# Surrogate-model predictions for materials that may not exist

| Compound | Functional | Remark | Interface separation energy [J m⁻²] |
|---|---|---|---|
| film of orthorhombic PtGe$_2$(110) on cubic RbHgF$_3$(100) | ML-r²SCAN+rVV10 | this method failed a lab check | 1.74 |